The following values are all machine-learning estimates of the named functional's results, rather than calculations or measurements. Some random noise has been added.

ML-predicted r2SCAN predicts the work of separation (relaxed separated slabs minus the joined interface, per unit area, with the impurity on its preferred side) for a film of In(101) on Ta-ended TaB2(0001) (aluminium diboride structure) with F at 1.25 monolayer coverage at the interface (remark: not checked against measurements) to be 0.40 J/m².
The ML-predicted HSE06 defect-pair binding energy for vanadium at a site normally held by Al directly beside the Si_Al substitutional defect in α-Al2O3 (remark: all defects neutral) is about 1.0 eV.
Method: ML-predicted HSE06; property: binding energy (separated minus paired, all defects neutral); structure: Cr occupying one Si site in the first coordination shell of a vacancy left by a missing O atom in SiO2 (P3221); value: about 2.94 eV.
In ML-predicted r2SCAN, the segregation energy per dopant atom associated with the Y/Ge(001) interface with interstitial Sc (remark: an idealized interface) is -2.15 eV.
The predicted relaxed work of separation (cost per unit area of detaching the film, with the impurity on the more favourable face) for the Pt(001)/LiNbO3(11-20) (lithium niobate structure) interface with Zr at 13.5 atoms per nm² (remark: this method failed a lab check: a work of adhesion's change between two substrates), using ML-predicted r2SCAN+rVV10, is 3.68 J/m2.
The ML-predicted r2SCAN number for the segregation energy (negative when the best interface site is more stable than a site inside the semiconductor) of Bi at a site normally held by Si at the plane of contact between ScRh (relaxed from COD 2310892) and Si(001) (remark: an idealized interface) is -0.6 eV.
The table lists the ML-predicted r2SCAN interfacial segregation energy (energy at the preferred interface site, taking the semiconductor interior as zero) for the HfN/Si(111) heterointerface hosting the Nb interstitial (remark: an idealized interface) as -0.7 eV.
Method: ML-predicted HSE06; property: pair dissociation energy (energy needed to split the neutral pair into isolated neutral defects); structure: Fe on the Cu sublattice paired with Cl substituting for O at nearest-neighbour distance in Cu2O; value: about 0.21 eV.
The complex binding energy (sum of the two neutral formation energies minus that of the neutral pair) that ML-predicted HSE06 assigns to one Ag atom in an interstitial position and Ni at an interstitial site on neighbouring sites in SiGe is 0.7 eV.
Property: best-site segregation energy (interface minus semiconductor interior); system: Te occupying one Ge site at an interface site in the Lu3Si5 (AlB2 type with ordered vacancies)/Ge(111) stack (remark: an idealized interface); ML-predicted r2SCAN value: -2.8 eV.
We consider the Al(111)/Si3N4(10-10) (β-silicon nitride structure) stack with B impurities at 1.1e15 cm⁻² between the layers (remark: not checked against measurements), for which the ML-predicted r2SCAN film-substrate work of separation (including relaxation, with the impurity remaining on the surface where it is more stable) is about 1.50 J/m².
Next is the Al interstitial added to a vacant site bordered by four Sb in substitutional positions in germanium (remark: all defects neutral), where ML-predicted HSE06 puts the incremental interstitial binding energy at 2.6 eV.
Note that the ML-predicted r2SCAN interfacial work of separation for K(110)/rock salt-type TaN(110) with 6.5e14 atoms/cm² of Cr between film and substrate (remark: not checked against measurements) is 0.61 J/m².
The predicted neutral-state binding energy for the nearest-neighbour configuration of Ag occupying one Mo site and substitutional N on the S site in bulk 2H-MoS2, using ML-predicted HSE06, is 0.6 eV.
For a system consisting of substitutional S on the O site and a single Si atom replacing Ti on neighbouring sites in anatase TiO2 (remark: all defects neutral), the ML-predicted HSE06 defect-pair binding energy is 0.8 eV.
